Estimates for ideal, clean interfaces

Within estimated r2SCAN+rVV10, a PtSn₂(111)/K₂PtCl₄(100) stack (remark: this method failed a lab check: work of separation) is found to have a separation work of 0.27 J m⁻².

Fd-3m LiGa(100) on Fm-3m K2O(110) was studied in estimated r2SCAN+rVV10 (remark: this method failed a lab check: work of separation), where its separation work equals 1.17 J m⁻².

Imm2 SrSi6N8(010) on Fm-3m Mg2Sn(111) was studied in estimated r2SCAN+rVV10, where its separation work equals 1.09 J m⁻².

Within estimated r2SCAN+rVV10, CoSn<sub>2</sub> (110) (I4/mcm) on a BaCO<sub>3</sub> (001) (Pnma) substrate (remark: this method failed a lab check: work of separation) is found to have a separation work of 0.43 J m⁻².

K(110) on Si-ended RuSi(111) (caesium chloride structure) was studied in estimated r2SCAN+rVV10 (remark: this method has passed no lab check, and failed one on pairs that react), where its ideal work of separation (W<sub>sep</sub>) equals 1.33 J m⁻².

Cr<sub>2</sub>AlC (10-10) (P6<sub>3</sub>/mmc) on a BaZrO<sub>3</sub> (100) (Pm-3m) substrate was studied in estimated r2SCAN+rVV10 (remark: this method failed a lab check: work of separation), where its separation work equals 1.16 J m⁻².

LaRh<sub>2</sub> (110) (Fd-3m) on a Sn (110) (I4<sub>1</sub>/amd) substrate was studied in estimated r2SCAN+rVV10, where its separation work equals 2.83 J m⁻².

Within estimated r2SCAN+rVV10, Pt (111) on top of N-terminated MoN (11−20) (remark: this method has passed no lab check, and failed one on pairs that react) is found to have an ideal work of separation (W<sub>sep</sub>) of 1.94 J m⁻².

HfB<sub>12</sub> (110) (Fm-3m) on an YPt<sub>3</sub> (110) (Pm-3m) substrate was studied in estimated r2SCAN+rVV10, where its separation work equals 5.21 J m⁻².

Within estimated r2SCAN+rVV10, Y (0001) on top of LiYF<sub>4</sub> (101) (remark: this method failed a lab check: a work of adhesion's change between two substrates) is found to have an ideal work of separation (W<sub>sep</sub>) of 0.85 J m⁻².

Within estimated r2SCAN+rVV10, W (100) (Im-3m) on an AlF<sub>3</sub> (11-20) (R-3c) substrate (remark: this method failed a lab check: work of separation) is found to have a separation work of 1.04 J m⁻².

Within estimated r2SCAN+rVV10, P63/mmc V2AlC(0001) on Fd-3m HfMo2(110) is found to have a separation work of 4.77 J m⁻².

ThRh<sub>3</sub> (111) (Pm-3m) on a BaMg<sub>2</sub>Bi<sub>2</sub> (0001) (P-3m1) substrate was studied in estimated r2SCAN+rVV10 (remark: this method failed a lab check: work of separation), where its separation work equals 1.95 J m⁻².

Within estimated r2SCAN+rVV10, NbP (101) (I4<sub>1</sub>md) on a ThRh<sub>3</sub> (111) (Pm-3m) substrate is found to have a separation work of 3.75 J m⁻².

RuAl (110) on top of rutile-structured GeO<sub>2</sub> (110) was studied in estimated r2SCAN+rVV10 (remark: this method failed a lab check: a work of adhesion's change between two substrates), where its ideal work of separation (W<sub>sep</sub>) equals 1.65 J m⁻².

Within estimated r2SCAN+rVV10, P63/m Nb3Se4(11-20) on Pm-3m LuPd(100) is found to have a separation work of 1.97 J m⁻².

Within estimated r2SCAN+rVV10, V<sub>5</sub>Si<sub>3</sub> (100) (I4/mcm) on a Na<sub>2</sub>HgO<sub>2</sub> (001) (I4/mmm) substrate (remark: this method failed a lab check: work of separation) is found to have a separation work of 3.73 J m⁻².

Within estimated r2SCAN+rVV10, Fddd Ag2SeO4(001) on F-43m SiC(111)B is found to have a separation work of 4.23 J m⁻².

Within estimated r2SCAN+rVV10, P63/mmc Zr(10-11) on Fm-3m ThO2(110) (remark: this method failed a lab check: work of separation) is found to have a separation work of 1.64 J m⁻².

Ti<sub>3</sub>Al (0001) (P6<sub>3</sub>/mmc) on a BAs (111)B (F-43m) substrate was studied in estimated r2SCAN+rVV10 (remark: this method failed a lab check: work of separation), where its separation work equals 3.03 J m⁻².

SiTe<sub>2</sub> (0001) (P-3m1) on a HfO<sub>2</sub> (10-1) (P2<sub>1</sub>/c) substrate was studied in estimated r2SCAN+rVV10 (remark: this method failed a lab check: work of separation), where its separation work equals 0.45 J m⁻².

Within estimated r2SCAN+rVV10, NbIr (101) (P4/mmm) on a Hf (10-11) (P6<sub>3</sub>/mmc) substrate is found to have a separation work of 4.4 J m⁻².

Fm-3m TbAs(100) on Pa-3 PtAs2(100) was studied in estimated r2SCAN+rVV10 (remark: this method failed a lab check: work of separation), where its separation work equals 1.39 J m⁻².

NaBr (100) (Fm-3m) on a FeSe<sub>2</sub> (101) (Pnnm) substrate was studied in estimated r2SCAN+rVV10, where its separation work equals 0.45 J m⁻².

GeTe (100) (Fm-3m) on a LaSF (101) (P4/nmm) substrate was studied in estimated r2SCAN+rVV10, where its separation work equals 0.95 J m⁻².

NaMgF<sub>3</sub> (001) (Pnma) on a GdAlO<sub>3</sub> (001) (Pnma) substrate was studied in estimated r2SCAN+rVV10, where its separation work equals 2.39 J m⁻².

PrMg<sub>2</sub> (110) (Fd-3m) on a TaB<sub>2</sub> (10-11) (P6/mmm) substrate was studied in estimated r2SCAN+rVV10, where its separation work equals 2.73 J m⁻².

Cu (100) (Fm-3m) on a ZrAl<sub>3</sub> (101) (I4/mmm) substrate was studied in estimated r2SCAN+rVV10, where its separation work equals 3.2 J m⁻².

Within estimated r2SCAN+rVV10, Ca (110) (Fm-3m) on a CuInS<sub>2</sub> (110) (I-42d) substrate (remark: this method failed a lab check: work of separation) is found to have a separation work of 2.22 J m⁻².

AgInTe<sub>2</sub> (110) (I-42d) on a ScTaO<sub>4</sub> (110) (P2/c) substrate was studied in estimated r2SCAN+rVV10, where its separation work equals 0.48 J m⁻².

Within estimated r2SCAN+rVV10, Nb<sub>2</sub>Se<sub>3</sub> (10-1) (P2<sub>1</sub>/m) on a CuBr (110) (F-43m) substrate (remark: this method failed a lab check: work of separation) is found to have a separation work of 0.29 J m⁻².

I41/a SrZnF4(001) on P63mc GaN(10-10) was studied in estimated r2SCAN+rVV10, where its separation work equals 1.37 J m⁻².